Machine-learning estimates, not calculations

Q: What does surrogate r2SCAN+rVV10 give for R-3c Al2O3(01-12) on Cmcm DyCl3(010)?
A: The work of interfacial separation is 0.42 J m-2.

Task: estimate the surrogate r2SCAN+rVV10 result for dicobalt boride (101) on a PaAs(100) substrate.
Answer: work of interfacial separation 3.67 J m-2

Q: What does surrogate r2SCAN+rVV10 give for the thallium(0001)/TiAl-terminated antiperovskite-type Ti₃AlC(111) interface (remark: this method has passed no lab check, and failed one on pairs that react)?
A: The work of separation (WoS) is 1.98 J m-2.

Task: estimate the surrogate r2SCAN+rVV10 result for RbErO₂(0001) on a potassium phosphide (10-10) substrate.
Answer: work of interfacial separation 0.49 J m-2